CN2O3Ta6 [C2/m, no. 12] by ML-r²SCAN => localized surface plasmon resonance quality factor −ε_1/ε_2 at 633 nm 0.2